Predictions of a model fitted to DFT (not simulated directly)

We ran ML-r2SCAN+U on La2Mg24In4O33 (space group Pcca) and found that its B0 is 150 GPa.
We ran ML-r2SCAN on the neutral O vacancy (VO) in BaCu2O2 (space group I41/amd) (O-rich) and found that its defect formation enthalpy ΔHf is 4.16 eV.
We ran ML-r2SCAN+rVV10 on bilayer Na2Sn(OH)6 (remark: this method failed a lab check) and found that its energy per unit area required to separate the layers is 0.434 J/m2.
We ran ML-r2SCAN on Nb2Co2GaSb (space group I-42d) and found that its optical dielectric constant is 22.4.